Estimated by a model fitted to DFT

ML-HSE predicts that Al on Si's site next to Te on Si's site in 3C-SiC [F-43m] has an Eb (neutral pair from neutral constituents, > 0 is attractive) of 2.84 eV.
ML-HSE predicts that a Nb–Hf defect pair (Nb_Hf–Hf_i) in o-HfO2 [No. 29] has an Eb (Nb_Hf′ + Hf_i^{•} → (Nb_Hf–Hf_i)^{×}, > 0 is attractive) of 1.56 eV.